Machine-learning estimates, not calculations

Formula & Symmetry & Case & Theory & Result \\
\hline
ferroelectric orthorhombic HfO2 & - & first-neighbour pair formed by an interstitial O atom and the W_Hf substitutional defect & ML-estimated HSE06 & neutral-state association energy 2.86 eV \\
2H-WSe2 & P63/mmc & nearest-neighbour pair of a single Hf atom replacing W and one C atom in place of a host W atom & surrogate HSE06 & energy lowering upon pairing, C_W(0) + Hf_W(-2) → C_W–Hf_W(-2) 0.62 eV \\
cubic GaAs & - & Si occupying one Ga site and Ag substituting for Ga side by side & estimated HSE06 & association energy for Ag_Ga(-2) + Si_Ga(+1) → Ag_Ga–Si_Ga(-1) 0.63 eV \\
wurtzite AlN & P63mc & Mn-on-Al substitution in the first coordination shell of Mg on the Al sublattice & ML-estimated HSE06 & binding energy (positive if they attract) (Mg_Al(-1) + Mn_Al(-1) → Mg_Al–Mn_Al(-2)) -0.56 eV \\
hafnon, HfSiO4 & - & nearest-neighbour pair of a single Sn atom replacing Si and a single S atom replacing O & estimated HSE06 & binding energy for S_O(0) + Sn_Si(0) → S_O–Sn_Si(0) 0.47 eV \\
bixbyite In2O3 & Ia-3 & nearest-neighbour pair of an empty In lattice site and Ca occupying one In site & ML-HSE06 & binding energy (positive if they attract) (Fermi level at the host's own trapped hole's level) 1.15 eV \\
wurtzite GaN & - & C on N's site next to interstitial K & estimated HSE06 & binding energy (positive if they attract) (C_N(0) + K_i(+1) → C_N–K_i(+1)) 0.26 eV \\
β-Si3N4 & - & one Nb atom in place of a host Si atom paired with Ti on the Si sublattice at nearest-neighbour distance & ML-estimated HSE06 & binding energy (positive if they attract) (Nb_Si(0) + Ti_Si(-1) → Nb_Si–Ti_Si(-1)) 0.66 eV \\
Hf0.5Zr0.5O2 in hafnia's polar orthorhombic form, with Hf and Zr in alternate (001) planes & - & P on O's site next to a vacancy of O & estimated HSE06 & charge-neutral pair binding energy 2.29 eV \\
diamond cubic Si & Fd-3m & one Li atom in an interstitial position and Bi on the Si sublattice on neighbouring sites & ML-estimated HSE06 & fixed-charge binding energy (q = +1) -0.03 eV \\
rutile SnO2 & - & P on Sn's site next to interstitial F & estimated HSE06 & binding energy of the 0 complex 0.71 eV \\
tungstenite (WS2) & P63/mmc & substitutional sodium on the tungsten sublattice next to interstitial nickel & surrogate HSE06 & association energy for Na_W(-2) + Ni_i(0) → Na_W–Ni_i(-2) 1.44 eV \\
monoclinic ZrO2 & P21/c & single Ta atom replacing Zr directly beside the Ta_Zr substitutional defect & ML-predicted HSE06 & binding energy (positive if they attract) (Ta_Zr(0) + Ta_Zr(0) + e⁻ → Ta_Zr–Ta_Zr(-1)) 0.18 eV \\
4H-SiC & P63mc & complex of substitutional Al on the C sublattice and F on the Si site & ML-estimated HSE06 & stabilization energy of the pair in Al_C(-1) + F_Si(-1) → Al_C–F_Si(-2) 2.59 eV \\
ZnGaInO4 & P2/m & defect pair of Co at an interstitial site and vanadium at an interstitial site, ordered mixed crystal & estimated HSE06 & binding energy (positive if they attract) (Co_i(+1) + vanadium_i(+1) → Co_i–vanadium_i(+2)) 0.11 eV \\
bixbyite Sc2O3 & - & In_Sc-C_i pair & ML-estimated HSE06 & binding energy (attraction positive) for In_Sc(0) + C_i(0) → In_Sc–C_i(0) 0.19 eV \\
bixbyite Y2O3 & - & Te on the O sublattice immediately neighbouring substitutional Ta on the Y site & surrogate HSE06 & binding energy (positive if they attract) (between neutral defects) 1.22 eV \\
theta-Al2O3 & C2/m & F in place of one O atom next to a Co atom at an interstitial site & estimated HSE06 & binding energy (positive if they attract) (F_O(+1) + Co_i(0) → F_O–Co_i(+1)) 0.36 eV \\
alpha-quartz SiO2 & - & Cr_i-F_i pair & ML-predicted HSE06 & binding energy (positive if they attract) (Fermi level at mid-gap) 1.58 eV \\
CuAu-I ordered InGaAs2 & P-4m2 & one Nb atom in place of a host In atom next to the B-on-Ga substitution, an ordered alloy & estimated HSE06 & binding energy (positive if they attract) (B_Ga(0) + Nb_In(+2) → B_Ga–Nb_In(+2)) -0.07 eV \\
zinc-blende AlAs & - & P on As's site next to Ta on Al's site & surrogate HSE06 & binding energy (positive if they attract) (between neutral defects) 0.26 eV \\
diamond-cubic Ge & - & O interstitial beside substitutional Zn on the Ge sublattice & ML-estimated HSE06 & binding energy at E_F = the valence band's top 0.21 eV \\
Cu2O & Pn-3m & N replacing an O atom next to a Co interstitial & ML-estimated HSE06 & binding energy (attraction positive) for N_O(0) + Co_i(+2) → N_O–Co_i(+2) 0.87 eV \\
c-BAs & - & Al_B substitutional defect with W occupying one B site as its nearest neighbour & ML-HSE06 & binding energy for all-neutral constituents 0.13 eV \\